Machine-learning estimates, not calculations

Formula; Functional; Work of separation [J/m²]
I4/mcm Zr2Ni(101) on P6/mmm FeSn(20-21); ML-r2SCAN+rVV10; 3.28